orthorhombic Ba2La2O5 (barium lanthanum oxide) (space group Cmce) by ML-r2SCAN shifted to the HSE06 gap -> direct contribution to the absorption coefficient at 589 nm 0 per μm
triclinic intermetallic Cs6Rb3InAu8 (space group P1) by ML-r2SCAN shifted to the HSE06 gap+SOC -> direct contribution to the absorption coefficient at 589 nm 20 per μm
hexagonal SnSrSeS (space group P63mc) by ML-r2SCAN+rVV10 shifted to the HSE06 gap -> direct contribution to the absorption coefficient at 589 nm 10 per μm
monoclinic PbMg6O8Se2Cl5 (space group C2/m) by ML-r2SCAN+rVV10 shifted to the HSE06 gap -> direct contribution to the absorption coefficient at 589 nm 0 per μm
monoclinic HfGeF6 (space group P2/c) by ML-r2SCAN+rVV10 shifted to the HSE06 gap -> direct contribution to the absorption coefficient at 589 nm 0 per μm
orthorhombic Cs3Cu2Br5 (cesium copper bromide) (space group Pnma) by ML-r2SCAN+rVV10 shifted to the HSE06 gap -> direct contribution to the absorption coefficient at 589 nm 0 per μm
MgHgO2 (space group R3m) by ML-r2SCAN+rVV10 shifted to the HSE06 gap -> direct contribution to the absorption coefficient at 589 nm 1 per μm
cubic Cu3CrTe4 (copper chromium telluride) (space group P-43m) by ML-r2SCAN+rVV10 shifted to the HSE06 gap -> direct contribution to the absorption coefficient at 589 nm 39 per μm
orthorhombic CsCaHgBr5 (cesium calcium mercury bromide) (space group Cmc21) by ML-r2SCAN+rVV10 shifted to the HSE06 gap -> direct contribution to the absorption coefficient at 589 nm 0 per μm
TlHoS2 (space group R-3m) by ML-r2SCAN+rVV10 shifted to the HSE06 gap -> direct contribution to the absorption coefficient at 589 nm 0 per μm
CdGaON (space group Pna21) by ML-r2SCAN+rVV10 shifted to the HSE06 gap -> direct contribution to the absorption coefficient at 589 nm 4 per μm
KAlF4 (space group C2/m) by ML-r2SCAN shifted to the HSE06 gap -> direct contribution to the absorption coefficient at 589 nm 0 per μm
CaNb2O(As4O13)(As2O7) (space group C2/m) by ML-r2SCAN shifted to the HSE06 gap -> direct contribution to the absorption coefficient at 589 nm 0 per μm
monoclinic NaLi2LaAs2 (sodium lithium lanthanum arsenide) (space group C2/m) by ML-r2SCAN+rVV10 shifted to the HSE06 gap -> direct contribution to the absorption coefficient at 589 nm 16 per μm
monoclinic K2ThO3 (potassium thorium oxide) (space group C2/m) by ML-r2SCAN shifted to the HSE06 gap -> direct contribution to the absorption coefficient at 589 nm 0 per μm
Sn(OH)Cl (space group C2/m) by ML-r2SCAN shifted to the HSE06 gap -> direct contribution to the absorption coefficient at 589 nm 0 per μm
Na2C3O3N3H (space group Cmcm) by ML-r2SCAN shifted to the HSE06 gap -> direct contribution to the absorption coefficient at 589 nm 0 per μm
tetragonal AuIn2PN4 (space group I-4) by ML-r2SCAN shifted to the HSE06 gap -> direct contribution to the absorption coefficient at 589 nm 6 per μm
triclinic Pt8ZnY4Ba3O16 (space group P-1) by ML-r2SCAN shifted to the HSE06 gap -> direct contribution to the absorption coefficient at 589 nm 0 per μm
RbLi3(MgO3)4 (space group Cmmm) by ML-r2SCAN shifted to the HSE06 gap -> direct contribution to the absorption coefficient at 589 nm 0 per μm
orthorhombic RbY2F7 (rubidium yttrium fluoride) (space group Cmmm) by ML-r2SCAN shifted to the HSE06 gap -> direct contribution to the absorption coefficient at 589 nm 0 per μm
CsCaZrF7 (space group Cmcm) by ML-r2SCAN shifted to the HSE06 gap -> direct contribution to the absorption coefficient at 589 nm 0 per μm
monoclinic InYGeS4 (space group P21) by ML-r2SCAN+rVV10 shifted to the HSE06 gap -> direct contribution to the absorption coefficient at 589 nm 0 per μm
rhombohedral Li2BiTaO6 (lithium bismuth tantalum oxide) (space group R3) by ML-r2SCAN+rVV10 shifted to the HSE06 gap -> direct contribution to the absorption coefficient at 589 nm 0 per μm
ErGdH2F4 (space group C2/m) by ML-r2SCAN+rVV10 shifted to the HSE06 gap -> direct contribution to the absorption coefficient at 589 nm 0 per μm
orthorhombic K5AgO5C (space group Pmm2) by ML-r2SCAN+rVV10 shifted to the HSE06 gap -> direct contribution to the absorption coefficient at 589 nm 0 per μm
monoclinic AlW2MoO8 (aluminum tungsten molybdenum oxide) (space group P2/c) by ML-r2SCAN+U shifted to the HSE06 gap -> direct contribution to the absorption coefficient at 589 nm 6 per μm
tetragonal ordered Ba0.75Ca0.25TiO3 (space group I4mm) by ML-r2SCAN+rVV10 shifted to the HSE06 gap -> direct contribution to the absorption coefficient at 589 nm 0 per μm
trigonal PdRaTeO6 (space group P312) by ML-r2SCAN shifted to the HSE06 gap -> direct contribution to the absorption coefficient at 589 nm 0 per μm
rhombohedral Hg2TeI2 (space group R-3m) by ML-r2SCAN+rVV10 shifted to the HSE06 gap -> direct contribution to the absorption coefficient at 589 nm 1 per μm
triclinic C24H26CuO4 (space group P-1) by ML-r2SCAN+rVV10 shifted to the HSE06 gap -> direct contribution to the absorption coefficient at 589 nm 0 per μm
trigonal CsAmTe2O8 (space group P-3) by ML-r2SCAN shifted to the HSE06 gap -> direct contribution to the absorption coefficient at 589 nm 0 per μm